Learned estimates of DFT results for possibly hypothetical materials

compound & space group & system & theory & remark & result \\
\hline
Ge(PO4)F & Pnma & - & ML-DFT-r2SCAN & - & predicted VBM–CBM gap 4.28 eV \\
YTi₄N₅ & P1 & (011̄) surface & ML-DFT-r2SCAN & - & surface energy γ 1.25 J/m2 \\
amorphous Sb71Y29 oxynitride with 37% N & - & - & ML-DFT-r2SCAN & a learned potential made the glass & predicted bandgap energy with band tails included 2.16 eV \\
Ca₃SnI₂ & Immm & - & ML-r²SCAN+rVV10 & - & predicted VBM–CBM gap 0.13 eV \\
Cs₂NaInAs₂ & Ibam & - & ML-r²SCAN+rVV10 & - & hole effective mass 1.17 m0 \\
Ca₂Ni₄Sb₃P & P4̄m2 & - & ML-DFT-r2SCAN & - & predicted VBM–CBM gap 0.00 eV \\
amorphous S29Si20As9Se42 & - & - & ML-r²SCAN+D3 & a learned potential made the glass & ΔE_form -0.34 eV atom⁻¹ \\
Be₃ZnAl₄As₄Te₄ & P222₁ & (110) surface & ML-DFT-r2SCAN & - & ionization energy 5.50 eV \\
junction between CaHfO₃ and BiGaO₃, strained to BaSn₀.₂₅Ti₀.₇₅O₃ (001) & - & - & an ML model of a dielectric-dependent hybrid+SOC & this method failed a lab check & valence band discontinuity ΔE_v (positive if higher in the first layer) -1.33 eV \\
Sc₂HgSe₄ & Fd3̄m & - & ML-r²SCAN and r²SCAN+rVV10 & - & clamped-ion dielectric permittivity ε(∞) 9.7 \\
a-Al₀.₅₁Si₀.₂₉Y₀.₂O₁.₆₄₅ & - & - & ML-DFT-r2SCAN & a learned potential made the glass & ΔE_form -3.21 eV atom⁻¹ \\
cubic ScAl₃(100)/Cd₂TiO₄(001) (I4/mmm) & - & - & ML-r²SCAN+rVV10 & this method failed a lab check & W_sep 2.20 J/m2 \\
TaGe₄Sb₃ & C2/c & - & ML-r²SCAN+rVV10 & - & shear modulus μ 44.4 GPa \\
As(011̄2)/1L BiOBr & - & - & ML-r²SCAN+rVV10 & - & unrelaxed interfacial cleavage energy 0.27 J/m2 \\
HfZrNb₄ & F4̄3m & (110) surface & ML-RPBE & - & O adsorption energy (RPBE) -2.93 eV \\
amorphous Ti0.8Mg0.2S1.8 on GaN & - & - & ML-r²SCAN with hybrid band edges & a learned potential made the glass; this method failed a lab check & conduction-band offset ΔE_c (barrier for electrons) 0.60 eV \\